Machine-learning estimates, not calculations

crystal & method & work of separation [J/m²] \\
\hline
RuO2(101) on a Cr3C(010) substrate & estimated r2SCAN+rVV10 & 5.71 \\